# Estimates from a network trained on simulations for possibly hypothetical materials (not first-principles results)

With ML-r2SCAN+rVV10, we obtain for glassy Ga2O3-GeO2-SiO2-B2O3 (27.9 mol% Ga2O3, 27.2 mol% SiO2 and 8.2 mol% B2O3, balance GeO2) (remark: a learned potential made the glass) a ρ of 3.72 g/cm³.

Calculations on the (101) surface of Ba5Cu2O8 [I4/mmm] with ML-DFT-r2SCAN yield an E_vac − E_VBM of 4.08 eV.

Calculations on a K antisite on the Ta site (K_Ta) in potassium tantalum oxide (KTaO3) [R-3] with ML-DFT-HSE06 (remark: further charges may be stable) yield an ε(1−/0) − Ev of 1.85 eV.

With ML-r2SCAN+rVV10, we obtain for TaC(100) on top of AgIn5Se8(001) (remark: this method failed a lab check) a work per unit area to separate the interface into two free surfaces of 0.74 J m-2.

With ML-DFT-r2SCAN, we obtain for glassy Si0.87Al0.07Ca0.06O0.52N0.92 (remark: a learned potential made the glass) a dielectric constant κ (static) of 7.8.

With ML-RPBE, we obtain for the (100) surface of Li2ZnSnO4 [I-4] a hydrogen adsorption energy calculated with the RPBE functional of -0.37 eV.

With ML-DFT-r2SCAN, we obtain for Sb and S on each other's sites in Ca3La3Sb2Se6S [P3m1] (charge: 0) a defect formation energy E_form of a closely spaced antisite pair of 0.48 eV.

Calculations on Cs3Ag3As2 [R-3m] with ML-DFT-r2SCAN yield a formation energy of -0.45 eV atom⁻¹.